Estimates, from a fitted model

# ML-estimated band gap energy [eV]; ML-estimated Debye temperature [K]
CsGdHgO3 | 3.57 200
Sb1.99As0.01Te3 | 0.25 160
Na1.84Li0.16PdO8 | 2.01 330
CuGa0.87In0.13Te2 | 1.25 220
As2CrO7Zn | 2.87 440
Si0.5Ge0.5As2 | 1.04 270
BaSe0.5S0.5 | 3.50 220
Sr2Y0.95Gd0.05NbO6 | 4.01 470
FN2PbSb | 1.90 230
GeMn7O12 | 1.68 530
EuBe2Sb2 | 0.59 270
As4BaK2O17Sb2 | 3.78 330
Ba0.75Eu0.25HBr | 2.55 200
EuMg0.25Mn1.75P2 (P-3m1) | 0.64 320
CdCe2Se4 | 1.92 200
Sn0.5Ca0.5Se | 1.07 240
Cs5Fe2S10Yb3 | 1.70 180
Sb2Se2.84S0.16 | 1.16 170
LiZnAsH1.98K0.02O5 | 4.83 380
Bi2Li2S6Si | 1.72 240
HgS4Sc2 | 1.68 260
CsBi0.76Ho0.24CdTe3 | 0.96 130
Eu2MnGe2Se0.36S5.64O | 2.35 250
PrAgSe2 | 1.58 210
La3NTe3 | 1.42 190
MnCo1.69Fe0.31O4 | 1.32 490
GaAs0.15P0.85 | 2.12 420
Al0.29In0.71P | 2.08 340
CuOPTe | 1.08 210
Hf0.9Y0.1O1.971 | 5.75 450
GeNb2Se4 (P2_1/c) | 0.53 260
CaMnN3 | 1.17 460